# Machine-learning estimates for materials that may not exist

Compound	Space group	Functional	Result
rhombohedral Hf2V3W	R-3m, No. 166	ML-r2SCAN meta-GGA	spin polarization ratio at the Fermi level -17 %
Ba2Ca2SeS3	P-1	ML-r2SCAN+rVV10	energy of the next conduction band above the lowest one 0.3 eV
Ag5Te2S2	C2/m	ML-r2SCAN+rVV10	ε_2 at 1.5 eV excluding the intraband (Drude) term 7
rhombohedral Ca2Mg2Ge3RuPt2	R3, No. 146	ML-r2SCAN meta-GGA	worst-axis ρ_0λ 33 ×10⁻¹⁶ Ω m²